# Approximate values from a learned model for possibly hypothetical materials (not simulated directly)

With ML-r2SCAN, we obtain for Zr3Al16Fe2Mo [No. 12] an estimated band gap of 0.00 eV.